Machine-learning estimates, not calculations

When Fm-3m Ag(110)/I4/mmm TiH2(101) is calculated with ML-r2SCAN+rVV10, the work of separation W_sep is 1.59 J/m2. We ran ML-r2SCAN+rVV10 on P42/mnm V8N(100)/Cmcm Sr3Sn2O7(100) (remark: this method failed a lab check: work of separation) and found that its work of separation W_sep is 1.6 J/m2. When Fm-3m YB12(111)/I4/mmm Pa(101) is calculated with ML-r2SCAN+rVV10, the work of separation W_sep is 5.33 J/m2. When Fm-3m YB12(110) on Im-3m V(110) is calculated with ML-r2SCAN+rVV10, the work of separation W_sep is 5.99 J/m2.